{"compound": "Ti10Ga7Co2Pd", "space_group": "P4/mmm", "method": "ML-r²SCAN", "plasma frequency [eV]": 2.68}
{"compound": "Ba2Au6AlSb", "space_group": "C2/m", "method": "ML-r²SCAN", "plasma frequency [eV]": 3.37}
{"compound": "InAg5Pd4Au7", "space_group": "P3", "method": "ML-r²SCAN", "plasma frequency [eV]": 5.65}
{"compound": "HfCrGa6", "space_group": "P4/mmm", "method": "ML-r²SCAN", "plasma frequency [eV]": 4.17}